| compound | symmetry | functional | remark | maximum zone-center phonon frequency (no LO-TO splitting) [1/cm] |
|---|---|---|---|---|
| CrGaMn$_{2}$O$_{6}$ | P3 | ML-r²SCAN+U | without LO-TO splitting | 662 |
| Sr2La2O5 | R-3m | ML-r2SCAN | without LO-TO splitting | 496 |
| Ag$_{2}$BaSiS$_{4}$ | I$\bar{4}$2m | ML-r²SCAN+rVV10 | without LO-TO splitting | 511 |
| ZrMn$_{2}$S$_{4}$ | P4$_{1}$22 | ML-r2SCAN | without LO-TO splitting | 353 |
| Ce$_{2}$LaK$_{3}$S$_{6}$ | C2/m | ML-r²SCAN+rVV10 | without LO-TO splitting | 260 |
| CuYLaPO$_{2}$ | P6$_{3}$mc | ML-r2SCAN | without LO-TO splitting | 519 |
| Li2CO3 | C2/c | ML-r2SCAN | without LO-TO splitting | 1554 |
| CaZnSe2 | R-3m | ML-r2SCAN | without LO-TO splitting | 251 |
| Tl2NaMnF6 | C2/m | ML-r²SCAN+U | without LO-TO splitting | 519 |
| Fe$_{19}$Zn$_{4}$O$_{32}$ | P2$_{1}$2$_{1}$2$_{1}$ | ML-r²SCAN+U | without LO-TO splitting | 703 |
| La$_{2}$BaO$_{4}$ | P31m | ML-r2SCAN | without LO-TO splitting | 493 |
| SnMn$_{2}$ZnO$_{6}$ | R3 | ML-r2SCAN | without LO-TO splitting | 601 |
| Ti$_{2}$CBi | Pmmn | ML-r2SCAN | without LO-TO splitting | 694 |
| Sr2CaHg | P42/n | ML-r2SCAN | without LO-TO splitting | 140 |
| Rb2Re3N6H | P63/mcm | ML-r2SCAN | without LO-TO splitting | 2335 |
| HfSc$_{2}$CaTe$_{6}$ | C2/c | ML-r2SCAN | without LO-TO splitting | 241 |
| Mg$_{4}$CsAs$_{3}$ | R$\bar{3}$m | ML-r2SCAN | without LO-TO splitting | 307 |
| TaRuO$_{4}$ | I4$_{1}$md | ML-PBEsol+U | without LO-TO splitting | 827 |
| MgCa$_{2}$P$_{2}$ | C2/m | ML-r2SCAN | without LO-TO splitting | 370 |
| RhGa$_{2}$Cu$_{3}$O$_{6}$ | R$\bar{3}$ | ML-r²SCAN+U | without LO-TO splitting | 722 |
| C$_{2}$H$_{9}$N$_{5}$O$_{7}$ | P$\bar{1}$ | ML-r2SCAN | without LO-TO splitting | 3632 |
| Si3Ag | P4/nmm | ML-r2SCAN | without LO-TO splitting | 482 |
| FeS$_{6}$Br$_{3}$ | R$\bar{3}$c | ML-r²SCAN+rVV10 | without LO-TO splitting | 467 |
| VBaSe$_{4}$ | Pna2$_{1}$ | ML-r²SCAN+rVV10 | without LO-TO splitting | 368 |